Surrogate-model predictions

Formula	Symmetry	System	Theory	Remark	Result
β-Ga2O3	-	extra Na atom between lattice sites next to the Mn_i defect	ML-HSE06	shallow levels aren't counted	E(+4/+3) − E_VBM 1.04 eV
MgO	Fm-3m	Al substituting for Mg and one Cd atom in place of a host Mg atom on neighbouring sites	ML-estimated HSE06	shallow levels aren't counted	transition level above valence band (0/-1) 6.47 eV
wurtzite AlN	P63mc	Sn substituting for Al next to Zr in place of one Al atom	surrogate HSE06	shallow levels aren't counted	0/-1 thermodynamic level (from VBM) 4.63 eV
diamond cubic silicon	-	substitutional Pd paired with the vanadium interstitial	ML-estimated HSE06	shallow levels aren't counted	charge-state transition level (0/1−) referenced to the VBM 0.93 eV